A fitted model's guesses for possibly hypothetical materials

Within ML-r2SCAN meta-GGA, Ni6In (C2/c) is found to have a largest site-resolved magnetic moment of 0.64 μB.
K5Ni2O6(O2)3 (P1) was studied in ML-r2SCAN meta-GGA, where its largest site-resolved magnetic moment equals 0.60 μB.
the chromium ruthenium oxide Cr5Ru2O12 (#2) was studied in ML-r2SCAN meta-GGA, where its largest site-resolved magnetic moment equals 2.31 μB.
Within ML-r2SCAN meta-GGA, the yttrium copper carbide YCuC2 (#123) is found to have a largest site-resolved magnetic moment of 0.134 μB.